Machine-learning estimates, not calculations

When a CdI2-type PdTe2(0001)/tetragonal InBi(102) junction is calculated with estimated r2SCAN+rVV10, the work of separation (WoS) is 0.54 J/m^2.
We ran estimated r2SCAN+rVV10 on I4/mmm Mn2Au(001) on P63/mmc Nb2AlC(10-10) and found that its work of separation (WoS) is 2.79 J/m^2.
When Li(110) deposited on MgWO4(−111) is calculated with estimated r2SCAN+rVV10 (remark: this method failed a lab check: a work of adhesion's change between two substrates), the interfacial cleavage energy is 1.68 J/m^2.
We ran estimated r2SCAN+rVV10 on Be(0001) deposited on TiSi(110) (remark: this method has passed no lab check, and failed one on pairs that react) and found that its interfacial cleavage energy is 2.46 J/m^2.
When a cubic RuAl(100)/tetragonal InGaSb2(001) [zincblende (100)] junction is calculated with estimated r2SCAN+rVV10 (remark: this method failed a lab check: work of separation), the work of separation (WoS) is 3.75 J/m^2.
We ran estimated r2SCAN+rVV10 on a rutile-type RuO2(101)/SnSe(100) [Pnma] junction (remark: this method failed a lab check: work of separation) and found that its work of separation (WoS) is 0.9 J/m^2.
When Zn(0001) deposited on PbWO4(001) is calculated with estimated r2SCAN+rVV10 (remark: this method failed a lab check: a work of adhesion's change between two substrates), the interfacial cleavage energy is 0.45 J/m^2.
We ran estimated r2SCAN+rVV10 on an orthorhombic ScSi(010)/cubic NiAl(111) junction and found that its work of separation (WoS) is 3.28 J/m^2.
When a tetragonal Fe2B(211)/ζ-Fe2N-type V2C(110) junction is calculated with estimated r2SCAN+rVV10, the work of separation (WoS) is 4.58 J/m^2.
When a tetragonal CuGaS2(101)/orthorhombic KO(110) junction is calculated with estimated r2SCAN+rVV10, the work of separation (WoS) is 0.71 J/m^2.
When a hexagonal TiB2(0001)/cubic Rb2S(111) junction is calculated with estimated r2SCAN+rVV10 (remark: this method failed a lab check: work of separation), the work of separation (WoS) is 0.54 J/m^2.
We ran estimated r2SCAN+rVV10 on an orthorhombic Ir2Si(001)/M'-type GdTaO4(010) junction (remark: this method failed a lab check: work of separation) and found that its work of separation (WoS) is 0.96 J/m^2.
When F-43m CuI(100) on R-3 Ba2BiSbO6(01-12) is calculated with estimated r2SCAN+rVV10, the work of separation (WoS) is 0.77 J/m^2.
When a MAX-phase Zr2InN(0001)/cubic BaF2(111) junction is calculated with estimated r2SCAN+rVV10 (remark: this method failed a lab check: work of separation), the work of separation (WoS) is 0.58 J/m^2.
We ran estimated r2SCAN+rVV10 on I4/mcm CuAl2(110) on Fm-3m Pt(100) and found that its work of separation (WoS) is 5.19 J/m^2.
We ran estimated r2SCAN+rVV10 on P4/mmm MnAl(001) on P-4m2 InGaP2(100) [zincblende (110)] (remark: this method failed a lab check: work of separation) and found that its work of separation (WoS) is 2.36 J/m^2.
When a CsCl-type HoRh(100)/tetragonal NbAs(103) junction is calculated with estimated r2SCAN+rVV10, the work of separation (WoS) is 3.27 J/m^2.
We ran estimated r2SCAN+rVV10 on a hexagonal Hf(10-11)/inverse perovskite Ti3InN(100) junction and found that its work of separation (WoS) is 4.13 J/m^2.
We ran estimated r2SCAN+rVV10 on a cubic TaIr3(110)/hexagonal MoN(10-10) junction and found that its work of separation (WoS) is 4.75 J/m^2.
We ran estimated r2SCAN+rVV10 on a cubic CuI(111)B/trigonal SrZn2As2(0001) junction and found that its work of separation (WoS) is 0.57 J/m^2.
When a L12 Ni3Si(100)/tetragonal Zr9S2(001) junction is calculated with estimated r2SCAN+rVV10, the work of separation (WoS) is 4.57 J/m^2.
We ran estimated r2SCAN+rVV10 on a cubic ScAl3(100)/L12 Ni3Si(111) junction and found that its work of separation (WoS) is 3.73 J/m^2.
We ran estimated r2SCAN+rVV10 on a monoclinic Ta2Se3(10-1)/hexagonal close-packed Os(0001) junction and found that its work of separation (WoS) is 1.61 J/m^2.
When a cubic RuSi(110)/tetragonal MgF2(110) junction is calculated with estimated r2SCAN+rVV10, the work of separation (WoS) is 0.59 J/m^2.